Machine-learning estimates, not calculations

{"compound": "4H-SiC", "system": "boron at a carbon site next to fluorine substituting for carbon", "method": "estimated HSE06", "binding energy evaluated at the conduction band's bottom [eV]": 0.6}